A machine-learned model estimated all of the following values to approximate the stated functional; they are not calculations or measurements. Some random noise has been added.

When Br occupying one Si site in the first coordination shell of Sb at a site normally held by Ge in SiGe (remark: all defects neutral) is treated with surrogate HSE06, the pair binding energy is about 1.2 eV.
We report the surrogate r2SCAN segregation energy (minimum dopant energy over interface sites minus its energy within the semiconductor) for the Zr interstitial sitting between the RhIn film and the Si(001) surface (remark: an idealized interface) as -2.8 eV.
In the surrogate HSE06 description of the first-neighbour pair formed by Cd occupying one Zr site and a single P atom replacing Si in zircon, ZrSiO4, the association energy (energy released on pairing, with all species neutral) is 5.40 eV.
The surrogate HSE06 pair binding strength (energy by which the neutral pair lies below its separate neutral constituents) for the 1NN complex of the Be_Si substitutional defect with Fe at a site normally held by Ge in SiGe, ordered as zinc blende (the real alloy is random) is 0.30 eV.
Surrogate HSE06 puts the binding energy (energy released when two neutral defects form a neutral pair) for Ba at a site normally held by Hf and S on the O sublattice side by side in HfO2 (P21/c) at about 0.98 eV.
The work of separation after relaxation obtained with surrogate r2SCAN for an interface holding F at a dose of 3.3e14 cm^-2 between K(110) and C-ended ζ-Fe2N-type W2C(110) (remark: not checked against measurements) is 1.06 J/m².
In the case of the Mn_i defect and a single Ag interstitial in adjacent positions in the Ge lattice, the binding energy (energy released when two neutral defects form a neutral pair) from surrogate HSE06 is about 0.5 eV.
The table lists the surrogate r2SCAN best-site segregation energy (interface minus semiconductor interior) for a single Nb interstitial at the interface between Ni2Ge and Si(110) (remark: an idealized interface) as about -2.35 eV.
At the surrogate HSE06 level, the neutral complex binding energy for one Cl atom in place of a host C atom adjacent to the S_i defect in 3C-SiC is 2.5 eV.
Note that the surrogate r2SCAN segregation energy (energy change on moving the dopant from inside the semiconductor to its most stable interface site) for an interface between HfZn2 and Si(110) containing substitutional Se on the Si site (remark: an idealized interface) is -2.5 eV.
What does surrogate HSE06 give for the neutral-pair binding energy (positive when the pair is more stable than its separate neutral parts) of the first-neighbour pair formed by an interstitial S atom and the N_i defect in β-Si3N4? 3.2 eV.
Surrogate r2SCAN+rVV10 predicts the work of separation after relaxation for a film of Al(111) on Zr-ended ZrB2(0001) (aluminium diboride structure) with 13.2 atoms/nm² of N at the interface (remark: this method has passed no lab check, and failed one on pairs that react) to be about 3.2 J/m².
Surrogate HSE06 pair binding strength (energy by which the neutral pair lies below its separate neutral constituents) for SnO2 with the C-on-Sn substitution sitting right next to the Ge-on-Sn substitution: 0.3 eV.
Q: What is the surrogate HSE06 binding energy for the first-neighbour pair formed by P substituting for O and the H interstitial in SiO2 (P3221) (remark: all defects neutral)? A: 4.1 eV.
Density functional theory with surrogate HSE06 puts the neutral complex binding energy for the Fe adatom in the first coordination shell of one Nb atom in place of a host Mo atom in monolayer MoS2 at about 2.0 eV.
